Surrogate-model predictions

We ran ML-predicted DFT-HSE06 on Mo on Ga's site next to a vacancy of Ga in wurtzite GaN (P63mc) and found that its binding energy (> 0 is attractive) for Mo(Ga)[+] + Va(Ga)[2-] -> (Mo(Ga)–Va(Ga))[-] is 2.45 eV.
We ran ML-estimated DFT-HSE06 on P on O's site next to interstitial N in beta-Ga2O3 (C2/m) and found that its binding energy (> 0 is attractive) for P(O)[+] + Nᵢ[+] -> (P(O)–Nᵢ)[2+] is 1.58 eV.
We ran ML-DFT-HSE06 on the F-Ca pair (F(O)–Ca(In)) in bixbyite indium oxide (Ia3̄, cubic) and found that its binding energy (> 0 is attractive) for E_F at midgap is 0.73 eV.
We ran surrogate DFT-HSE06 on the K-P pair (Kᵢ–P(Ge)) in argutite (germanium dioxide) and found that its binding energy (> 0 is attractive) for P(Ge)[-] + Kᵢ[+] -> (P(Ge)–Kᵢ)[0] is 1.04 eV.
We ran ML-predicted DFT-HSE06 on P on Si's site next to interstitial Ni in 4H-SiC (P63mc) and found that its binding energy (> 0 is attractive) for E_F at the VBM is -0.68 eV.
When the Sr-Al pair (Sr(Hf)–Al(Hf)) in monoclinic hafnium oxide (P2₁/c, monoclinic) is calculated with ML-predicted DFT-HSE06, the binding energy (> 0 is attractive) for Al(Hf)[-] + Sr(Hf)[0] -> (Al(Hf)–Sr(Hf))[-] is 1.77 eV.
We ran ML-predicted DFT-HSE06 on the Na-Na pair (Naᵢ–Naᵢ) in α-quartz silica (P3₂21, trigonal) and found that its binding energy (> 0 is attractive) for Naᵢ[-] + Naᵢ[+] -> (Naᵢ–Naᵢ)[0] is 2.23 eV.
We ran ML-DFT-HSE06 on the vacancy-Mg pair (Va(Hf)–Mg(Hf)) in HZO (HfZrO₄) (Pc, monoclinic) (modeled as an ordered alloy) and found that its binding energy (> 0 is attractive) for Mg(Hf)[2-] + Va(Hf)[0] -> (Mg(Hf)–Va(Hf))[2-] is 0.75 eV.
We ran estimated DFT-HSE06 on the Sc-C pair (Sc(W)–C(Se)) in 2H-tungsten diselenide and found that its binding energy (> 0 is attractive) for C(Se)[-] + Sc(W)[2-] -> (C(Se)–Sc(W))[3-] is -0.67 eV.
We ran surrogate DFT-HSE06 on the N-Li pair (N(B)–Li(B)) in hexagonal boron nitride and found that its binding energy (> 0 is attractive) for Li(B)[-] + N(B)[+] -> (Li(B)–N(B))[0] is 3.21 eV.
When the Ge-Al pair (Ge(Zn)–Al(Zn)) in B4 zinc oxide is calculated with ML-estimated DFT-HSE06, the binding energy (> 0 is attractive) for E_F at midgap is -0.97 eV.
When Mg on Be's site next to interstitial Ni in wurtzite BeO (P63mc) is calculated with estimated DFT-HSE06, the binding energy (> 0 is attractive) for E_F at the VBM is -0.19 eV.
When the Cu-Al pair (Cuᵢ–Al(Ga)) in zinc-blende gallium phosphide is calculated with ML-predicted DFT-HSE06, the binding energy (> 0 is attractive) for neutral defects is 0.1 eV.
We ran estimated DFT-HSE06 on the Fe-C pair (Fe(In)–C(As)) in CuAu-type InGaAs₂ (modeled as an ordered alloy) and found that its binding energy (> 0 is attractive) for C(As)[-] + Fe(In)[0] -> (C(As)–Fe(In))[-] is -0.07 eV.
When the Ta-Be pair (Ta(W)–Be(W)) in tungstenite (tungsten disulfide) (P6₃/mmc, hexagonal) is calculated with ML-estimated DFT-HSE06, the binding energy (> 0 is attractive) for Be(W)[0] + Ta(W)[-] -> (Be(W)–Ta(W))[-] is 0.38 eV.
We ran estimated DFT-HSE06 on the Sr-Li pair (Sr(Al)–Li(Al)) in wurtzite aluminum nitride (P6₃mc, hexagonal) and found that its binding energy (> 0 is attractive) for Li(Al)[-] + Sr(Al)[-] -> (Li(Al)–Sr(Al))[2-] is 0.27 eV.
We ran ML-predicted DFT-HSE06 on Sn on Al's site next to Zr on Al's site in rhombohedral LaAlO3 (R-3c) and found that its binding energy (> 0 is attractive) for Sn(Al)[0] + Zr(Al)[+] -> (Sn(Al)–Zr(Al))[+] is 0.09 eV.
We ran surrogate DFT-HSE06 on Si on B's site next to Zr on B's site in cubic BAs (F-43m) and found that its binding energy (> 0 is attractive) for neutral defects is -0.18 eV.
We ran ML-estimated DFT-HSE06 on Ru on C's site next to interstitial H in C (Fd-3m) and found that its binding energy (> 0 is attractive) for neutral defects is 2.39 eV.
When Al on Mg's site next to P on Mg's site in MgO (Fm-3m) is calculated with estimated DFT-HSE06, the binding energy (> 0 is attractive) for E_F at the CBM is 1.95 eV.
We ran surrogate DFT-HSE06 on Li on Al's site next to Sn on Al's site in α-Al2O3 (R-3c) and found that its binding energy (> 0 is attractive) for neutral defects is 5.56 eV.
We ran ML-predicted DFT-HSE06 on the H-B pair (Hᵢ–B(Hf)) in zircon-type hafnium silicate and found that its binding energy (> 0 is attractive) for neutral defects is 6.99 eV.
When the H-Ba pair (Hᵢ–Ba(Cu)) in cuprous oxide (Cu₂O) (Pn3̄m, cubic) is calculated with surrogate DFT-HSE06, the binding energy (> 0 is attractive) for Ba(Cu)[+] + Hᵢ[-] -> (Ba(Cu)–Hᵢ)[0] is 0.88 eV.
We ran ML-estimated DFT-HSE06 on interstitial Cr next to interstitial Mn in diamond cubic Si (Fd-3m) and found that its binding energy (> 0 is attractive) for neutral defects is 0.93 eV.
When the In-Be pair (Inᵢ–Be(In)) in cubic indium phosphide (F4̄3m, cubic) is calculated with ML-estimated DFT-HSE06, the binding energy (> 0 is attractive) for Be(In)[-] + Inᵢ[+] -> (Be(In)–Inᵢ)[0] is 1.05 eV.
We ran ML-estimated DFT-HSE06 on the La-Cl pair (La(Mo)–Cl(S)) in 2H-molybdenum disulfide and found that its binding energy (> 0 is attractive) for Cl(S)[0] + La(Mo)[-] -> (Cl(S)–La(Mo))[-] is 0.44 eV.
We ran ML-predicted DFT-HSE06 on the Ti-Fe pair (Ti(Si)–Fe(Si)) in beta-silicon nitride and found that its binding energy (> 0 is attractive) for Fe(Si)[0] + Ti(Si)[0] -> (Fe(Si)–Ti(Si))[0] is 0.23 eV.
When the Co-Ga pair (Coᵢ–Ga(Sc)) in cubic scandium oxide (Ia3̄, cubic) is calculated with ML-DFT-HSE06, the binding energy (> 0 is attractive) for neutral defects is 0.53 eV.
When Hf on Zn's site next to Mg on Ga's site in InGaZnO4 (P2/m) (an ordered alloy) is calculated with estimated DFT-HSE06, the binding energy (> 0 is attractive) for neutral defects is 3.35 eV.
We ran estimated DFT-HSE06 on the Se-Al pair (Se(O)–Al(Y)) in cubic yttrium oxide and found that its binding energy (> 0 is attractive) for neutral defects is 1.16 eV.
When the O-B pair (O(Sn)–B(Sn)) in rutile tin dioxide (P4₂/mnm, tetragonal) is calculated with surrogate DFT-HSE06, the binding energy (> 0 is attractive) for E_F at the VBM is 1 eV.
When B on Ga's site next to Ba on Ga's site in zinc-blende GaAs (F-43m) is calculated with surrogate DFT-HSE06, the binding energy (> 0 is attractive) for B(Ga)[0] + Ba(Ga)[+] -> (B(Ga)–Ba(Ga))[+] is 0.54 eV.